{"compound": "MgTaMoO6", "space_group": "P42nm", "method": "ML-r2SCAN+U", "remark": "without LO-TO splitting", "highest phonon wavenumber at q = 0 (without LO–TO splitting) [cm^-1]": 873}
{"compound": "KAuThTe3", "space_group": "P-1", "method": "ML-r²SCAN", "shear modulus μ [GPa]": 11}
{"compound": "Cu2Ga2Te3S", "space_group": "C2", "system": "interstitial H, in the growth that favours it most", "method": "ML-r2SCAN+rVV10 with HSE06 band edges", "remark": "further charges may be stable", "defect formation energy with EF halfway between the VBM and CBM [eV]": 1.8}
{"compound": "amorphous Al0.5Ca0.5O0.91N0.23 on a GaN substrate", "method": "ML-r2SCAN with hybrid band edges", "remark": "a learned potential made the glass; this method failed a lab check", "electron tunneling barrier [eV]": 1.5}